Machine-learning estimates, not calculations

Formula & Space group & Case & Method & Remark & Result \\
\hline
sapphire (Al2O3) & - & complex of a single Al vacancy and the Al monovacancy at nearest-neighbour separation & surrogate HSE06 & shallow levels aren't counted & transition level below conduction band (0/-1) 6.51 eV \\
zinc-blende GaAs & - & Zn on Ga's site next to interstitial Be & ML-predicted HSE06 & - & binding energy (positive if they attract) (Fermi level at the conduction band's bottom) 0.32 eV \\
4H-SiC & - & 1NN complex of As at a site normally held by C with one W atom in place of a host Si atom & ML-predicted HSE06 & shallow levels aren't counted & ε(+2/+1) above the valence band maximum 1.26 eV \\
diamond cubic Si & - & complex of an extra, interstitial Fe atom and interstitial Na & ML-predicted HSE06 & - & neutral-state association energy 0.15 eV \\
monoclinic ZrO2 & - & extra, interstitial O atom beside C at a Zr site & estimated HSE06 & - & stabilization energy of the pair in C_Zr(0) + O_i(+2) → C_Zr–O_i(+2) 1.28 eV \\
AlN & P63mc & Co migration by the interstitial mechanism, wurtzite, charge +3 & surrogate r2SCAN & - & rate-limiting migration barrier 2.81 eV \\
alpha-quartz SiO2 & P3221 & Ag atom occupying a Si site next to substitutional As on the Si sublattice & ML-predicted HSE06 & - & complex binding energy for total charge +1 0.8 eV \\
HfZrO4 & Pc & nearest-neighbour pair of Sc at a site normally held by Hf and the Zn-on-Hf substitution, an ordered alloy & ML-predicted HSE06 & - & association energy for Sc_Hf(-1) + Zn_Hf(0) → Sc_Hf–Zn_Hf(-1) 0.54 eV \\
baddeleyite-type HfO2 & - & H_i defect immediately neighbouring the Se_O substitutional defect & surrogate HSE06 & - & binding energy for Se_O(+4) + H_i(+1) → Se_O–H_i(+5) -0.55 eV \\
hexagonal GaN & - & complex of substitutional As on the N sublattice and Na replacing a Ga atom & ML-predicted HSE06 & - & binding energy (Fermi level at the conduction band's bottom) -0.04 eV \\